# ML estimates for known or invented materials

We ran ML-r²SCAN+rVV10 on monoclinic Ca6Ag2SnTe3 in #12 and found that its cell volume per atom is 30.4 A^3/atom.
When Sm4Co3In16 in Cmcm is calculated with ML-DFT (r2SCAN), the cell volume per atom is 22.6 A^3/atom.
When orthorhombic Sc6CrNi3Pd5 in #71 is calculated with ML-DFT (r2SCAN), the cell volume per atom is 16.3 A^3/atom.
We ran ML-r²SCAN+U on ZnMnBaF6 in Fd-3m and found that its cell volume per atom is 14.6 A^3/atom.